Machine-learning estimates, not calculations

At the ML-r2SCAN+rVV10 level, cubic ThN(100) grown on orthorhombic Pb2OClF(010) (remark: this method failed a lab check: work of separation) shows a work of separation of 0.78 J/m².
According to ML-r2SCAN+rVV10, tetragonal Hf3Si2(111) grown on orthorhombic Ag3Sn(100) has a work of separation of 2.83 J/m².
According to ML-r2SCAN+rVV10, the Co(0001)–α-MoB-structured WB(112) interface (remark: this method has passed no lab check, and failed one on pairs that react) has a work of separation of 4.32 J/m².
At the ML-r2SCAN+rVV10 level, body-centered cubic Na(110) grown on α-Ga(111) shows a work of separation of 1.16 J/m².
According to ML-r2SCAN+rVV10, cubic CdSe(100) grown on tetragonal LaOBr(001) has a work of separation of 0.41 J/m².
At the ML-r2SCAN+rVV10 level, orthorhombic Au2O3(110) grown on cubic CdS(110) shows a work of separation of 2.17 J/m².
According to ML-r2SCAN+rVV10, Fm-3m SrF2(110) on Pca21 CoAsS(120) has a work of separation of 0.45 J/m².
At the ML-r2SCAN+rVV10 level, P4/mmm BaNb4O6(001) on Pm-3m ScAl3(111) shows a work of separation of 1.45 J/m².
According to ML-r2SCAN+rVV10, Ce(001) on LaInO3(001) (orthorhombic perovskite structure) (remark: this method failed a lab check: a work of adhesion's change between two substrates) has a work of separation of 2.98 J/m².
According to ML-r2SCAN+rVV10, orthorhombic SrZnO2(001) grown on cubic BaO(100) has a work of separation of 0.98 J/m².
At the ML-r2SCAN+rVV10 level, body-centered cubic W(100) grown on cubic Co3O4(110) (remark: this method failed a lab check: work of separation) shows a work of separation of 4.74 J/m².
At the ML-r2SCAN+rVV10 level, cubic Yb(100) grown on orthorhombic Bi2SiO5(100) (remark: this method failed a lab check: work of separation) shows a work of separation of 2.68 J/m².
At the ML-r2SCAN+rVV10 level, the Ca(001)–N-ended TaN(10−12) (tungsten carbide type) interface (remark: this method has passed no lab check, and failed one on pairs that react) shows a work of separation of 2.78 J/m².
At the ML-r2SCAN+rVV10 level, Fm-3m Co(110) on Pnma BaCu2Se2(001) (remark: this method failed a lab check: work of separation) shows a work of separation of 2.68 J/m².
At the ML-r2SCAN+rVV10 level, the AgMg(110)–bismite-structured Bi2O3(−101) interface (remark: this method failed a lab check: a work of adhesion's change between two substrates) shows a work of separation of 1.04 J/m².
At the ML-r2SCAN+rVV10 level, hexagonal LaCu2(0001) grown on orthorhombic Ir3Si4(100) shows a work of separation of 3.17 J/m².